# Estimates from a network trained on simulations for known or invented materials (not calculations)

[an ML model of a dielectric-dependent hybrid + SOC] interface of KNbO3 with KxAg1−xSbO3 (x = 0.5) on a (001) LaInO3 substrate (remark: this method failed a lab check): valence band lineup (KNbO3 measured from K0.5Ag0.5SbO3) = -0.20 eV
[an ML model of a dielectric-dependent hybrid + SOC] interface of β-Al1.5In0.25Ga0.25O3 with β-AlxIn1−xGaO3 (x = 0.75) on a (001) β-Al0.5In0.25Ga1.25O3 substrate (remark: this method failed a lab check): valence band lineup (β-Al1.5In0.25Ga0.25O3 measured from β-Al0.75In0.25GaO3) = -0.25 eV
[an ML model of a dielectric-dependent hybrid + SOC] interface of Sr0.5Pb0.5Zr0.75Ti0.25O3 with CaHfO3 on a (001) KTa0.25Nb0.75O3 substrate (remark: this method failed a lab check): valence band lineup (Sr0.5Pb0.5Zr0.75Ti0.25O3 measured from CaHfO3) = 1.32 eV
[an ML model of a dielectric-dependent hybrid + SOC] interface of SrxCa1−xHfO3 (x = 0.5) with PbHfxTi1−xO3 (x = 0.5) on a (001) BaZr0.75Sn0.25O3 substrate (remark: this method failed a lab check): valence band lineup (Sr0.5Ca0.5HfO3 measured from PbHf0.5Ti0.5O3) = -1.24 eV
[an ML model of a dielectric-dependent hybrid + SOC] interface of LaScO3 with YInxLu1−xO3 (x = 0.75) on a (001) BaSnO3 substrate (remark: this method failed a lab check): valence band lineup (LaScO3 measured from YIn0.75Lu0.25O3) = -0.14 eV
[an ML model of a dielectric-dependent hybrid + SOC] LaGaO3/PbTiO3 on SrSnO3(001) (remark: this method failed a lab check): valence band lineup (LaGaO3 measured from PbTiO3) = -1.09 eV
[an ML model of a dielectric-dependent hybrid + SOC] interface of β-Al1.25In0.5Ga0.25O3 with β-(InxGa1−x)2O3 (x = 0.25) on a (010) β-Al0.5In0.25Ga1.25O3 substrate (remark: this method failed a lab check): valence band lineup (β-Al1.25In0.5Ga0.25O3 measured from β-In0.5Ga1.5O3) = -0.19 eV
[an ML model of a dielectric-dependent hybrid + SOC] interface of β-Al1.25In0.25Ga0.5O3 with β-Al1.25In0.5Ga0.25O3 on a (010) β-Ga2O3 substrate (remark: this method failed a lab check): valence band lineup (β-Al1.25In0.25Ga0.5O3 measured from β-Al1.25In0.5Ga0.25O3) = 0.01 eV
[an ML model of a dielectric-dependent hybrid + SOC] interface of PbTiO3 with LaGaO3 on a (001) SrTiO3 substrate (remark: this method failed a lab check): valence band lineup (PbTiO3 measured from LaGaO3) = 1.28 eV
[an ML model of a dielectric-dependent hybrid + SOC] interface of β-Al1.25In0.5Ga0.25O3 with β-Al0.25In0.5Ga1.25O3 on a (010) β-AlIn0.5Ga0.5O3 substrate (remark: this method failed a lab check): valence band lineup (β-Al1.25In0.5Ga0.25O3 measured from β-Al0.25In0.5Ga1.25O3) = -0.28 eV
[an ML model of a dielectric-dependent hybrid + SOC] interface of PbSnO3 with LaScxLu1−xO3 (x = 0.5) on a (001) BaSn0.5Ti0.5O3 substrate (remark: this method failed a lab check): valence band lineup (PbSnO3 measured from LaSc0.5Lu0.5O3) = 0.16 eV
[an ML model of a dielectric-dependent hybrid + SOC] interface of BaxSr1−xTiO3 (x = 0.5) with AgTaxNb1−xO3 (x = 0.75) on a (001) NdScO3 substrate (remark: this method failed a lab check): valence band lineup (Ba0.5Sr0.5TiO3 measured from AgTa0.75Nb0.25O3) = -0.27 eV
[an ML model of a dielectric-dependent hybrid + SOC] β-Ga2O3/β-Al0.5In0.5GaO3 on β-Al0.75Ga1.25O3(−201) (remark: this method failed a lab check): valence band lineup (β-Ga2O3 measured from β-Al0.5In0.5GaO3) = -0.46 eV
[an ML model of a dielectric-dependent hybrid + SOC] interface of CaZrxHf1−xO3 (x = 0.5) with LaxY1−xScO3 (x = 0.5) on a (001) BiInO3 substrate (remark: this method failed a lab check): valence band lineup (CaZr0.5Hf0.5O3 measured from La0.5Y0.5ScO3) = -0.47 eV
[an ML model of a dielectric-dependent hybrid + SOC] interface of KTaO3 with NaSbO3 on a (001) KNbO3 substrate (remark: this method failed a lab check): valence band lineup (KTaO3 measured from NaSbO3) = 0.34 eV
[an ML model of a dielectric-dependent hybrid + SOC] interface of PbHfO3 with SrxPb1−xTiO3 (x = 0.5) on a (001) SrTiO3 substrate (remark: this method failed a lab check): valence band lineup (PbHfO3 measured from Sr0.5Pb0.5TiO3) = -0.19 eV
[an ML model of a dielectric-dependent hybrid + SOC] K0.5Na0.5TaO3/BaSnO3 on SrTiO3(001) (remark: this method failed a lab check): valence band lineup (K0.5Na0.5TaO3 measured from BaSnO3) = 0.24 eV
[an ML model of a dielectric-dependent hybrid + SOC] interface of PbZrxGe1−xO3 (x = 0.25) with KNbO3 on a (001) SrTiO3 substrate (remark: this method failed a lab check): valence band lineup (PbZr0.25Ge0.75O3 measured from KNbO3) = 0.77 eV
[an ML model of a dielectric-dependent hybrid + SOC] interface of β-AlInxGa1−xO3 (x = 0.25) with β-AlGaO3 on a (−201) β-Al0.5Ga1.5O3 substrate (remark: this method failed a lab check): valence band lineup (β-AlIn0.25Ga0.75O3 measured from β-AlGaO3) = 0.20 eV
[an ML model of a dielectric-dependent hybrid + SOC] NaTaO3/NaNbO3 on KNb0.75Sb0.25O3(001) (remark: this method failed a lab check): valence band lineup (NaTaO3 measured from NaNbO3) = -0.19 eV
[an ML model of a dielectric-dependent hybrid + SOC] interface of β-(InxGa1−x)2O3 (x = 0.125) with β-AlxIn1−xGaO3 (x = 0.5) on a (010) β-Al0.75In0.25GaO3 substrate (remark: this method failed a lab check): valence band lineup (β-In0.25Ga1.75O3 measured from β-Al0.5In0.5GaO3) = -0.24 eV
[an ML model of a dielectric-dependent hybrid + SOC] interface of Ba0.5Ca0.5Hf0.25Ti0.75O3 with LaScO3 on a (001) AgTaO3 substrate (remark: this method failed a lab check): valence band lineup (Ba0.5Ca0.5Hf0.25Ti0.75O3 measured from LaScO3) = -0.11 eV
[an ML model of a dielectric-dependent hybrid + SOC] AgNbO3/LaGaO3 on KTaO3(001) (remark: this method failed a lab check): valence band lineup (AgNbO3 measured from LaGaO3) = 0.84 eV
[an ML model of a dielectric-dependent hybrid + SOC] interface of BaHfxTi1−xO3 (x = 0.75) with KTaO3 on a (001) Sr0.5Pb0.5SnO3 substrate (remark: this method failed a lab check): valence band lineup (BaHf0.75Ti0.25O3 measured from KTaO3) = -0.22 eV
[an ML model of a dielectric-dependent hybrid + SOC] interface of BaSnO3 with BaxPb1−xSnO3 (x = 0.5) on a (001) BaSn0.5Ti0.5O3 substrate (remark: this method failed a lab check): valence band lineup (BaSnO3 measured from Ba0.5Pb0.5SnO3) = -0.52 eV
[an ML model of a dielectric-dependent hybrid + SOC] interface of β-(AlxGa1−x)2O3 (x = 0.75) with β-AlxIn1−xGaO3 (x = 0.75) on a (010) β-Al0.75Ga1.25O3 substrate (remark: this method failed a lab check): valence band lineup (β-Al1.5Ga0.5O3 measured from β-Al0.75In0.25GaO3) = -0.18 eV
[an ML model of a dielectric-dependent hybrid + SOC] interface of PbTiO3 with YScO3 on a (001) NdScO3 substrate (remark: this method failed a lab check): valence band lineup (PbTiO3 measured from YScO3) = 1.10 eV
[an ML model of a dielectric-dependent hybrid + SOC] β-AlGaO3/β-AlIn0.25Ga0.75O3 on β-Al1.25In0.25Ga0.5O3(010) (remark: this method failed a lab check): valence band lineup (β-AlGaO3 measured from β-AlIn0.25Ga0.75O3) = 0.07 eV
[an ML model of a dielectric-dependent hybrid + SOC] interface of PbGeO3 with LaGaxSc1−xO3 (x = 0.25) on a (001) SrTiO3 substrate (remark: this method failed a lab check): valence band lineup (PbGeO3 measured from LaGa0.25Sc0.75O3) = 0.69 eV
[an ML model of a dielectric-dependent hybrid + SOC] interface of LaAlO3 with YScO3 on a (001) Sr0.5Pb0.5ZrO3 substrate (remark: this method failed a lab check): valence band lineup (LaAlO3 measured from YScO3) = 0.14 eV
[an ML model of a dielectric-dependent hybrid + SOC] Sr0.5Pb0.5HfO3/BaHf0.75Ge0.25O3 on NaTaO3(001) (remark: this method failed a lab check): valence band lineup (Sr0.5Pb0.5HfO3 measured from BaHf0.75Ge0.25O3) = 1.25 eV
[an ML model of a dielectric-dependent hybrid + SOC] KTa0.5Nb0.5O3/PbTiO3 on SrHfO3(001) (remark: this method failed a lab check): valence band lineup (KTa0.5Nb0.5O3 measured from PbTiO3) = -0.80 eV